Surrogate-model predictions for materials that may not exist:

crystal  method  interfacial energy [J m⁻²]
CuS/CdZnTe2 (110) Schottky junction  ML-r2SCAN meta-GGA  0.42
HfSi/InP (001) Schottky junction  ML-r2SCAN meta-GGA  0.55
YRh5/H-terminated diamond (001) Schottky junction  ML-r2SCAN meta-GGA  1.36
TiSi2 on AlGaN2(0001)  ML-r2SCAN meta-GGA  0.88
Pd/InGaP2 (110) Schottky junction  ML-r2SCAN meta-GGA  -2.21
ScNi2Ga/3C-SiC (001) Schottky junction  ML-r2SCAN meta-GGA  1.27
NiAs2/CdTe (001) Schottky junction  ML-r2SCAN meta-GGA  0.98
ZrCr2/ZnO (10-10) Schottky junction  ML-r2SCAN meta-GGA  -1.64
LuSi on Ge(110)  ML-r2SCAN meta-GGA  0.16
PdSb2/Si (110) Schottky junction  ML-r2SCAN meta-GGA  0.72
Pd/BP (110) Schottky junction  ML-r2SCAN meta-GGA  -0.36
IrGa/BAs (001) Schottky junction  ML-r2SCAN meta-GGA  0.70
Y5Si3/ZnTe (110) Schottky junction  ML-r2SCAN meta-GGA  -0.69
NbB2/InGaAs2 (110) Schottky junction  ML-r2SCAN meta-GGA  1.32
Hf5Si3/Si (001) Schottky junction, with Ga segregation  ML-r2SCAN meta-GGA  0.97
TiH2/6H-SiC (0001) Schottky junction  ML-r2SCAN meta-GGA  0.93
ZrC/GaN (10-10) Schottky junction  ML-r2SCAN meta-GGA  1.24
WNi4/β-Ga2O3 (001) Schottky junction  ML-r2SCAN meta-GGA  2.18
Sc5Si3/In2AsP (110) Schottky junction  ML-r2SCAN meta-GGA  -0.71
ZrNi/6H-SiC (000-1) Schottky junction  ML-r2SCAN meta-GGA  1.25
MgEr on AlN(000-1)  ML-r2SCAN meta-GGA  1.03
Fe3Pt/Si (001) Schottky junction  ML-r2SCAN meta-GGA  1.25
TiCr2/AlGaN2 (0001) Schottky junction  ML-r2SCAN meta-GGA  -0.31
ScRe2/ZnTe (110) Schottky junction  ML-r2SCAN meta-GGA  0.56